Machine-learning estimates, not calculations

ML-r²SCAN+rVV10 run on ZnSnAs₂(110)/KNdS₂(0001) finished: work of separation = 0.28 J/m^2
ML-r²SCAN+rVV10 run on Ti₅Si₃(101̄0)/RuAl(110) finished: work of separation = 5.03 J/m^2
ML-r²SCAN+rVV10 run on Pm-3m LaCd(111) on Fm-3m Co2FeAl(100) finished: work of separation = 3.11 J/m^2
ML-r²SCAN+rVV10 run on RbNdO₂(0001)/cubic ZnS(111)A finished: work of separation = 0.53 J/m^2
ML-r²SCAN+rVV10 run on Gd₂BiO₂(101)/Ti₂AlN(0001) finished: work of separation = 2.77 J/m^2
ML-r²SCAN+rVV10 run on Ta₃AlC₂(0001)/Ag₂BaSnS₄(010) (remark: this method failed a lab check: work of separation) finished: work of separation = 2.7 J/m^2
ML-r²SCAN+rVV10 run on KLaTe₂(101̄4)/LiI(100) finished: work of separation = 0.28 J/m^2
ML-r²SCAN+rVV10 run on ThN(100)/MgTe(101̄0) (remark: this method failed a lab check: work of separation) finished: work of separation = 0.88 J/m^2
ML-r²SCAN+rVV10 run on P-3m1 CaCd2As2(0001) on R3m MoS2(0001) finished: work of separation = 0.48 J/m^2
ML-r²SCAN+rVV10 run on WSi₂(001) covered by Pt(111) (remark: this method has passed no lab check, and failed one on pairs that react) finished: work of separation = 4.87 J/m^2
ML-r²SCAN+rVV10 run on Ti₂N(101) covered by In(101) (remark: this method has passed no lab check, and failed one on pairs that react) finished: work of separation = 2.45 J/m^2
ML-r²SCAN+rVV10 run on In(101)/CuInSe₂(101) (remark: this method failed a lab check: work of separation) finished: work of separation = 0.73 J/m^2
ML-r²SCAN+rVV10 run on Ir(110)/RbTmO₂(0001) (remark: this method failed a lab check: work of separation) finished: work of separation = 0.54 J/m^2
ML-r²SCAN+rVV10 run on Fm-3m ErSb(100) on P4/nmm BiOBr(001) (remark: this method failed a lab check: work of separation) finished: work of separation = 0.37 J/m^2
ML-r²SCAN+rVV10 run on Ho(101̄1)/Ir₄Si₅(100) finished: work of separation = 3.79 J/m^2
ML-r²SCAN+rVV10 run on BiFeO₃(112̄0)/K₂Te(110) finished: work of separation = 1.06 J/m^2